Machine-learning estimates, not calculations

BaMoO3(100)/HgF2(111) / estimated r2SCAN+rVV10 (remark: this method failed a lab check: work of separation) / work of separation 2.78 J m⁻²
NiB(110)/AuSn(0001) / estimated r2SCAN+rVV10 / work of separation 2.63 J m⁻²
NiAl(110) on BN(110) (zinc blende structure) / estimated r2SCAN+rVV10 (remark: this method failed its lab check) / work of separation 1.4 J m⁻²
Rh(110)/BaSnO3(100) / estimated r2SCAN+rVV10 (remark: this method failed a lab check: work of separation) / work of separation 2.15 J m⁻²
PdCoO2(01-12)/V8N(110) / estimated r2SCAN+rVV10 / work of separation 4.36 J m⁻²
Ti2N(210)/Sr2Nb5O9(001) / estimated r2SCAN+rVV10 / work of separation 2.47 J m⁻²
LuIr2(111)/TiC(100) / estimated r2SCAN+rVV10 / work of separation 3.02 J m⁻²
Ti3O(10-10)/Mo2C(010) / estimated r2SCAN+rVV10 / work of separation 5.98 J m⁻²
La(001)/CoSi2(111) interface / estimated r2SCAN+rVV10 (remark: this method has passed no lab check, and failed one on pairs that react) / work of separation 3.34 J m⁻²
P63/mmc Mo2GaC(0001) on Cmcm CaTi2O4(010) / estimated r2SCAN+rVV10 / work of separation 3.72 J m⁻²
MgB2(0001)/SrSn2As2(0001) / estimated r2SCAN+rVV10 / work of separation 1.59 J m⁻²
Cmcm SnSe(010) on Fd-3m Si(100) / estimated r2SCAN+rVV10 / work of separation 1.04 J m⁻²
Pnma BaCu2Se2(001) on Pnma TlAgTe(001) / estimated r2SCAN+rVV10 / work of separation 0.92 J m⁻²
Im-3m Na(110) on Pnma Sr3SiO(010) / estimated r2SCAN+rVV10 (remark: this method failed a lab check: work of separation) / work of separation 0.61 J m⁻²
Pd7Se2(001)/Pd(100) / estimated r2SCAN+rVV10 / work of separation 3.01 J m⁻²
P42/mnm TaO2(100) on Fm-3m LiI(100) / estimated r2SCAN+rVV10 (remark: this method failed a lab check: work of separation) / work of separation 0.35 J m⁻²
Cu2SiSe3(010)/AlF3(10-14) / estimated r2SCAN+rVV10 / work of separation 0.64 J m⁻²
NiSi2(111)/Ag(100) / estimated r2SCAN+rVV10 / work of separation 2.02 J m⁻²
HfRu(100)/Bi2O2Se(112) / estimated r2SCAN+rVV10 (remark: this method failed a lab check: work of separation) / work of separation 3.72 J m⁻²
Sr2Ru3O10(10-1)/CrB4(101) / estimated r2SCAN+rVV10 / work of separation 3.39 J m⁻²
Ga(010)/NiGe(210) interface / estimated r2SCAN+rVV10 (remark: this method has passed no lab check, and failed one on pairs that react) / work of separation 1.89 J m⁻²
P63/mcm Nb5N6(0001) on P63/mmc Ru(10-10) / estimated r2SCAN+rVV10 / work of separation 2.9 J m⁻²
PtCoO2(11-20)/CuBS2(103) / estimated r2SCAN+rVV10 (remark: this method failed a lab check: work of separation) / work of separation 1.35 J m⁻²
Ti3O(0001)/Li(111) / estimated r2SCAN+rVV10 / work of separation 2.41 J m⁻²
MnAl(001)/LaGa2(10-11) / estimated r2SCAN+rVV10 / work of separation 2.47 J m⁻²
P41212 SiO2(001) on Pbam Pb3O4(100) / estimated r2SCAN+rVV10 / work of separation 1.83 J m⁻²
BiF3(101)/Li3P(0001) / estimated r2SCAN+rVV10 / work of separation 1.42 J m⁻²
Pd3S(110)/KO(010) / estimated r2SCAN+rVV10 (remark: this method failed a lab check: work of separation) / work of separation 1 J m⁻²
SrGeTeO6(0001)/rhombohedral Ga2O3(0001) / estimated r2SCAN+rVV10 / work of separation 1.08 J m⁻²
Pm-3m Pd3Sn(111) on Pm-3m MgAg(111) / estimated r2SCAN+rVV10 / work of separation 2.44 J m⁻²
TmTl(100)/YScO3(100) / estimated r2SCAN+rVV10 (remark: this method failed a lab check: work of separation) / work of separation 2.02 J m⁻²
Pd(111)/ZrTe(10-11) / estimated r2SCAN+rVV10 / work of separation 3.68 J m⁻²